Estimated by a model fitted to DFT

We ran surrogate r2SCAN+rVV10 on P63/mmc Ru(10-11) deposited on P41212 SiO2(001) (remark: this method failed a lab check: work of separation) and found that its work of separation is 2.25 J/m².
When R-3m HgIn(10-14) on P-6m2 WC(10-11) is calculated with surrogate r2SCAN+rVV10, the work of separation is 2.31 J/m².
When Fm-3m PbSe(111) on R-3 ZnTiO3(0001) is calculated with surrogate r2SCAN+rVV10, the work of separation is 0.61 J/m².
When F-43m AlP(110) deposited on P42/mnm MgF2(110) is calculated with surrogate r2SCAN+rVV10, the work of separation is 1 J/m².
When K(110) bonded to Mg-ended aluminium diboride-structured MgB2(0001) is calculated with surrogate r2SCAN+rVV10 (remark: this method has passed no lab check, and failed one on pairs that react), the work of separation is 0.57 J/m².
We ran surrogate r2SCAN+rVV10 on Fm-3m Ir(110) on R-3m BaSiF6(11-20) (remark: this method failed a lab check: work of separation) and found that its work of separation is 0.49 J/m².
We ran surrogate r2SCAN+rVV10 on Fd-3m Si(100) deposited on P63mc PbI2(0001) [4H polytype] and found that its work of separation is 0.26 J/m².
When Fm-3m YB12(110) deposited on P63/mmc Mg(0001) is calculated with surrogate r2SCAN+rVV10, the work of separation is 2.33 J/m².
We ran surrogate r2SCAN+rVV10 on R-3c Ni3C(01-12) on I4/mcm Mo5Si3(110) and found that its work of separation is 4.78 J/m².
We ran surrogate r2SCAN+rVV10 on R-3c GaBO3(10-11) deposited on Fm-3m Mg2Sn(110) and found that its work of separation is 1.37 J/m².
When P3221 SiO2(10-10) deposited on P-3m1 ZrS2(0001) is calculated with surrogate r2SCAN+rVV10, the work of separation is 1.05 J/m².
When P42/mnm MoO2(001) deposited on Cmmm CdUO4(010) is calculated with surrogate r2SCAN+rVV10 (remark: this method failed a lab check: work of separation), the work of separation is 1.54 J/m².
When Cmcm SrSn(010) deposited on P-31c Ti6O(10-10) is calculated with surrogate r2SCAN+rVV10, the work of separation is 1.89 J/m².
When Fm-3m Pd(110) deposited on Pm-3m CsAu(110) is calculated with surrogate r2SCAN+rVV10 (remark: this method failed a lab check: work of separation), the work of separation is 1.56 J/m².
We ran surrogate r2SCAN+rVV10 on Ta(110) bonded to matlockite-structured BiOCl(001) (remark: this method failed a lab check: a work of adhesion's change between two substrates) and found that its work of separation is 0.72 J/m².
We ran surrogate r2SCAN+rVV10 on I4/mmm MoSi2(001) deposited on P63/mmc AuSn(10-11) and found that its work of separation is 2.08 J/m².